Surrogate-model predictions

L12 NbIr3(100) on top of tetragonal SnO(001) / ML-estimated r2SCAN+rVV10 (remark: this method failed a lab check: work of separation) / interfacial work of separation 2.45 J m⁻²
AuCu3-type TmIn3(100) on top of cubic YSb(100) / ML-estimated r2SCAN+rVV10 / interfacial work of separation 1.6 J m⁻²
MAX-phase V2GaC(0001) on top of rhombohedral CsGeI3(11-20) / ML-estimated r2SCAN+rVV10 (remark: this method failed a lab check: work of separation) / interfacial work of separation 1.97 J m⁻²
fcc Cu(111) on top of cubic SrPd2(111) / ML-estimated r2SCAN+rVV10 / interfacial work of separation 2.15 J m⁻²
cubic YSe(100) on top of fluorite ThO2(111) / ML-estimated r2SCAN+rVV10 (remark: this method failed a lab check: work of separation) / interfacial work of separation 0.64 J m⁻²
AgMg(110)/ZrSi2(001) (C49 type) / ML-estimated r2SCAN+rVV10 (remark: this method has passed no lab check, and failed one on pairs that react) / interfacial work of separation 1.85 J m⁻²
P63/mmc PtSb(10-10) on Fm-3m ThP(100) / ML-estimated r2SCAN+rVV10 / interfacial work of separation 1.33 J m⁻²
trigonal La2O3(0001) on top of trigonal CaCd2As2(0001) / ML-estimated r2SCAN+rVV10 / interfacial work of separation 0.52 J m⁻²
tetragonal Nb5Te4(100) on top of hexagonal Ru(10-11) / ML-estimated r2SCAN+rVV10 / interfacial work of separation 2.18 J m⁻²
Rh(111)/B-ended NbB2(0001) (aluminium diboride type) / ML-estimated r2SCAN+rVV10 (remark: this method has passed no lab check, and failed one on pairs that react) / interfacial work of separation 5 J m⁻²
cubic ScPt3(100) on top of perovskite NdRhO3(001) / ML-estimated r2SCAN+rVV10 (remark: this method failed a lab check: work of separation) / interfacial work of separation 3.04 J m⁻²
P63/mmc NbSe2(0001) on Im-3m Mo(100) / ML-estimated r2SCAN+rVV10 / interfacial work of separation 2.71 J m⁻²
orthorhombic Pt3Ge2(100) on top of tetragonal K2HgO2(110) / ML-estimated r2SCAN+rVV10 (remark: this method failed a lab check: work of separation) / interfacial work of separation 1 J m⁻²
tetragonal Ir3Si(101) on top of hexagonal BeO(0001)A / ML-estimated r2SCAN+rVV10 (remark: this method failed a lab check: work of separation) / interfacial work of separation 2.02 J m⁻²
Cmcm Hf3AlN(010) on Fm-3m ThO2(110) / ML-estimated r2SCAN+rVV10 (remark: this method failed a lab check: work of separation) / interfacial work of separation 1.68 J m⁻²
β-Mo2N(001) on top of orthorhombic BiTi8O7(010) / ML-estimated r2SCAN+rVV10 / interfacial work of separation 2.92 J m⁻²
orthorhombic Pd7Se4(100) on top of cubic SrO(100) / ML-estimated r2SCAN+rVV10 (remark: this method failed a lab check: work of separation) / interfacial work of separation 1.1 J m⁻²
Cmcm TiSi2(001) on Pm-3m LaCd(100) / ML-estimated r2SCAN+rVV10 / interfacial work of separation 2.42 J m⁻²
P4/mmm TiAl(110) on Pnma CsPbBr3(010) / ML-estimated r2SCAN+rVV10 (remark: this method failed a lab check: work of separation) / interfacial work of separation 0.98 J m⁻²
Zn(0001)/Mo2C(111) (ζ-Fe2N type) / ML-estimated r2SCAN+rVV10 (remark: this method has passed no lab check, and failed one on pairs that react) / interfacial work of separation 2.63 J m⁻²
cubic TiC(100) on top of monoclinic HfTe3(001) / ML-estimated r2SCAN+rVV10 / interfacial work of separation 0.68 J m⁻²
I4/mmm MoSi2(001) on Immm K2PtS2(001) / ML-estimated r2SCAN+rVV10 (remark: this method failed a lab check: work of separation) / interfacial work of separation 0.36 J m⁻²
Fm-3m Rh(100) on I41/amd Mo2N(001) / ML-estimated r2SCAN+rVV10 / interfacial work of separation 4.31 J m⁻²
L12 CuAu3(100) on top of cubic V3Si(100) / ML-estimated r2SCAN+rVV10 / interfacial work of separation 3.82 J m⁻²